Machine-learning estimates, not calculations

surrogate hybrid DFT (HSE06) run on sinoite (Si2N2O), Lu_Si–Mn_Si center (remark: shallow levels aren't counted) finished: (0/+1) defect level above the top of the valence band = 0.63 eV